Estimates, from a fitted model

Similarly, the ML-estimated enthalpy of formation of V0.282Fe0.658O is -1.8 eV/atom. Similarly, the ML-estimated enthalpy of formation of Sc2Ga17 is -0.36 eV/atom.